{"formula": "In0.25Ga0.75As/In0.375Al0.625As0.4375Sb0.5625 on InAs(110)", "xc": "ML-HSE06 + spin-orbit coupling", "remark": "this method failed a lab check", "VBO (In0.25Ga0.75As − In0.375Al0.625As0.4375Sb0.5625) [eV]": 0.07}